Surrogate-model predictions for known or invented materials.

ML-r2SCAN predicts that Na<sub>2</sub>BaSiO<sub>4</sub> (P3<sub>1</sub>21, No. 152) has a F<sub>vib</sub> including zero-point energy at 50 K of 65 meV atom⁻¹.